* film of RhSi(100) (P2₁3) on CaMg₂As₂(0001) (P3̄m1): ML-r2SCAN+rVV10 (remark: this method failed a lab check) work of separation 1.35 J/m^2